At 300 K, EuAl2Sn2 has an ML-estimated Debye temperature of 190 K.
At 300 K, Ba2GdInO5 (Cmc21) has an ML-estimated bandgap of 3.9 eV.
At 300 K, Ga1.3Sb0.7Te0.3 has an ML-estimated bandgap of 0.40 eV.
At 300 K, ScSbO3 has an ML-estimated thermal conductivity of 13 W/(m K).
At 300 K, Sr2PSbO6 has an ML-estimated atomic volume of 14.16 Å³.
At 300 K, Yb2TeO2 has an ML-estimated polycrystalline shear modulus of 41 GPa.
At 300 K, MnIrBr5 has an ML-estimated melting temperature of 662 K.
At 300 K, Ca4BCN5 has an ML-estimated formation energy of -1.08 eV/atom.
At 300 K, La2Pd2O7 has an ML-estimated C11 of 170 gigapascals.
At 300 K, KCrTe2 has an ML-estimated thermal conductivity of 0.64 W/(m K).
At 300 K, Li3Bi4Pt3 has an ML-estimated Debye temperature of 170 K.
At 300 K, NiSeBr4 has an ML-estimated melting temperature of 554 K.
At 300 K, Cs2Li4S3 has an ML-estimated atomic volume of 22.9 Å³.
At 300 K, HgLa2O4 has an ML-estimated linear thermal expansion coefficient of 12 10⁻⁶/K.
At 300 K, In2Pb2BiAg3Se10 has an ML-estimated Debye temperature of 230 K.
At 300 K, SmBiO3 has an ML-estimated static dielectric constant ε(0) of 16.3.